Machine-learning estimates, not calculations

When PdAs2(110) on CuGaTe2(110) is calculated with ML-r2SCAN+rVV10 (remark: this method failed a lab check: work of separation), the work of separation is 1.12 J/m².